{"formula": "ordered ZnSiAs0.5P1.5", "sg": "C2", "case": "rhodium on the zinc site", "xc": "ML-DD-RSH-CAM", "remark": "further charges may be stable", "transition level above valence band (0/-1) [eV]": 1.4}
{"formula": "(411)-oriented Tl4SrU3O12 surface", "sg": "Im-3m", "case": "from the bulk band edges", "xc": "ML-r2SCAN", "ionization potential [eV]": 5.4}
{"formula": "Tl2KInO4", "sg": "I-4", "xc": "ML-r2SCAN", "estimated band gap [eV]": 1.1}
{"formula": "PuIBrCl", "sg": "Imm2", "xc": "ML-r2SCAN+rVV10", "formation energy [eV/atom]": -1.9}
{"formula": "Au/InAs(001) contact", "xc": "ML-r2SCAN", "interface energy [J/m²]": 0.5}
{"formula": "a-Ge0.56Ga0.27Si0.17O1.86", "xc": "ML-r2SCAN+rVV10", "remark": "a learned potential made the glass", "formation energy [eV/atom]": -2.0}
{"formula": "La8NiIr3Pt4", "sg": "R-3m", "xc": "ML-r2SCAN", "plasma frequency [eV]": 3.4}
{"formula": "Cs3Li3Se2SO12", "sg": "Cc", "case": "potassium on the cesium site", "xc": "ML-DD-RSH-CAM", "remark": "further charges may be stable", "transition level above valence band (0/-1) [eV]": 7.2}